Machine-learning estimates, not calculations

We ran surrogate HSE06 on diffusion of Si-site Cd via Si vacancies in diamond-cubic elemental silicon (space group Fd-3m) (doubly negative) and found that its migration barrier is 1.9 eV.

When Mo migration by the vacancy mechanism in Ge (space group Fd-3m) (diamond-cubic, on Ge's site, paired with a vacancy of Ge, charge 0) is calculated with surrogate r2SCAN, the migration barrier is 1.62 eV.

We ran ML-HSE06 on the (Ag_Si + Va_Si) complex in 4H-carborundum (space group P6_3mc) (remark: shallow levels aren't counted) and found that its (0/-) thermodynamic transition level above the valence band edge is 1.07 eV.

We ran surrogate HSE06 on the (Al_Hf + Sr_Hf) complex in orthorhombic hafnium(IV) oxide (HfO2) (space group Pca2_1) (remark: shallow levels aren't counted) and found that its (0/-) thermodynamic transition level above the valence band edge is 0.97 eV.

We ran ML-estimated HSE06 on the (B_Y + Si_Y) complex in bixbyite yttrium sesquioxide (remark: shallow levels aren't counted) and found that its (2-/3-) thermodynamic transition level below the conduction band edge is 0.21 eV.

When the (Mg_Al + Ni_i) complex in sapphire (aluminum(III) oxide) is calculated with estimated HSE06 (remark: shallow levels aren't counted), the (2+/+) thermodynamic transition level above the valence band edge is 1.36 eV.

When the (I_O + C_i) complex in rutile tin(IV) oxide (space group P4_2/mnm) is calculated with ML-predicted HSE06 (remark: shallow levels aren't counted), the (3+/+) thermodynamic transition level above the valence band edge is 2.07 eV.

When the (O_C + Fe_i) complex in cubic carbon (C) (space group Fd-3m) is calculated with surrogate HSE06 (remark: shallow levels aren't counted), the (0/-) thermodynamic transition level above the valence band edge is 3.68 eV.